formula; functional; remark; result
PdCr on a-Al₂O₃; ML-r²SCAN; a learned potential made the glass; ideal work of separation with unrelaxed surfaces 1.39 J/m^2
bilayer Sb2Se3; ML-r²SCAN+rVV10; this method failed a lab check; separation work 0.302 J/m^2